Estimated by a model fitted to DFT

* tetragonal CuAu (001) deposited on tetragonal Ni<sub>2</sub>B (101): ML-predicted r²SCAN+rVV10 work of separation W<sub>sep</sub> 4.02 J/m2
* tetragonal CoPt (101) deposited on rock-salt NdS (100): ML-predicted r²SCAN+rVV10 work of separation W<sub>sep</sub> 2.08 J/m2
* Ir(111) on ZrC(110) (rock salt structure): ML-predicted r²SCAN+rVV10 (remark: this method has passed no lab check, and failed one on pairs that react) work of separation W<sub>sep</sub> 4.89 J/m2
* bcc Nb (100) deposited on γ-AgI (100): ML-predicted r²SCAN+rVV10 (remark: this method failed a lab check: work of separation) work of separation W<sub>sep</sub> 1.89 J/m2
* P-3m1 ZrTe2(0001) on Cmcm InI(010): ML-predicted r²SCAN+rVV10 (remark: this method failed a lab check: work of separation) work of separation W<sub>sep</sub> 0.33 J/m2
* hexagonal Ti<sub>2</sub>AlC (0001) deposited on c-BN (111)B: ML-predicted r²SCAN+rVV10 (remark: this method failed a lab check: work of separation) work of separation W<sub>sep</sub> 3.88 J/m2
* orthorhombic Cr<sub>3</sub>C<sub>2</sub> (001) deposited on cubic CaO (100): ML-predicted r²SCAN+rVV10 (remark: this method failed a lab check: work of separation) work of separation W<sub>sep</sub> 1.19 J/m2
* L10 NbIr (101) deposited on cubic BaNbO<sub>3</sub> (111): ML-predicted r²SCAN+rVV10 work of separation W<sub>sep</sub> 3.54 J/m2
* cubic TiW (100) [bcc (100)] deposited on tetragonal PrOCl (001): ML-predicted r²SCAN+rVV10 (remark: this method failed a lab check: work of separation) work of separation W<sub>sep</sub> 0.71 J/m2
* Fm-3m SnTe(111) on P63mc BeO(10-10): ML-predicted r²SCAN+rVV10 work of separation W<sub>sep</sub> 0.31 J/m2
* tetragonal Sr<sub>2</sub>Nb<sub>5</sub>O<sub>9</sub> (001) deposited on fcc Pd (100): ML-predicted r²SCAN+rVV10 work of separation W<sub>sep</sub> 2.05 J/m2
* L12 HfIr<sub>3</sub> (111) deposited on AlB2-type ThNi<sub>2</sub> (10-10): ML-predicted r²SCAN+rVV10 work of separation W<sub>sep</sub> 4.26 J/m2